Machine-learning estimates, not calculations

[ML-estimated r²SCAN+rVV10] Cmcm YGe3(010) on R-3m NaLuS2(0001) (remark: this method failed a lab check: work of separation): ideal work of separation = 0.47 J/m^2
[ML-estimated r²SCAN+rVV10] IrO₂ (101) [P4₂/mnm] deposited on Be (101̄0) [P6₃/mmc]: ideal work of separation = 4.17 J/m^2
[ML-estimated r²SCAN+rVV10] AgGaSe₂ (110) [I4̄2d] deposited on ThCu₂P₂ (0001) [P3̄m1]: ideal work of separation = 0.55 J/m^2
[ML-estimated r²SCAN+rVV10] Cs₂PtC₂ (112̄0) [P3̄m1] deposited on GaGeTe (0001) [R3̄m]: ideal work of separation = 0.39 J/m^2
[ML-estimated r²SCAN+rVV10] Ta₂C (011̄1) [P3̄m1] deposited on Ta (111) [Im3̄m]: ideal work of separation = 4.12 J/m^2
[ML-estimated r²SCAN+rVV10] NbSi₂ (112̄1) with a Ga (010) overlayer (remark: this method has passed no lab check, and failed one on pairs that react): ideal work of separation = 2.29 J/m^2
[ML-estimated r²SCAN+rVV10] HfTe₂ (0001) [P3̄m1] deposited on BaMg₂P₂ (0001) [P3̄m1] (remark: this method failed a lab check: work of separation): ideal work of separation = 0.47 J/m^2
[ML-estimated r²SCAN+rVV10] I4/mcm Ni2B(101) on P4/mmm NbIr(101): ideal work of separation = 4.54 J/m^2
[ML-estimated r²SCAN+rVV10] AlP (110) [F4̄3m] deposited on AgInSe₂ (101) [I4̄2d]: ideal work of separation = 0.62 J/m^2
[ML-estimated r²SCAN+rVV10] Ta (110) [Im3̄m] deposited on MgPd (111) [Pm3̄m]: ideal work of separation = 3.41 J/m^2
[ML-estimated r²SCAN+rVV10] P4/mbm V3B2(110) on P-6m2 TaN(10-11): ideal work of separation = 5.75 J/m^2
[ML-estimated r²SCAN+rVV10] YP (100) [Fm3̄m] deposited on TaIr₃ (100) [Pm3̄m]: ideal work of separation = 3.89 J/m^2
[ML-estimated r²SCAN+rVV10] Lu (0001) [P6₃/mmc] deposited on GeS (100) [Pnma] (remark: this method failed a lab check: work of separation): ideal work of separation = 2.28 J/m^2
[ML-estimated r²SCAN+rVV10] TaSb₂ (201̄) [C2/m] deposited on GeO₂ (100) [P4₂/mnm] (remark: this method failed a lab check: work of separation): ideal work of separation = 0.29 J/m^2
[ML-estimated r²SCAN+rVV10] KTaO₃ (110) with a Co (0001) overlayer (remark: this method failed a lab check: a work of adhesion's change between two substrates): ideal work of separation = 1.12 J/m^2
[ML-estimated r²SCAN+rVV10] Zr₅Al₃C (101̄0) [P6₃/mcm] deposited on Cu₂GeTe₃ (010) [Imm2]: ideal work of separation = 2.27 J/m^2